Rough figures, taken from calculations and perturbed at random

- wurtzite GaN, C_Ga-Cd_Ga complex: approximate HSE06 binding energy (positive if they attract) (C_Ga(+1) + Cd_Ga(0) → C_Ga–Cd_Ga(+1)) 1.4 eV